Learned estimates of DFT results for possibly hypothetical materials

MgCoF5 in C2/m; ML-r2SCAN+U; spin-wave bandwidth 18.5 meV
F6 Gd1 Hg1 Na1 in P3, #143; ML-r2SCAN; theoretical density 7.10 g/cc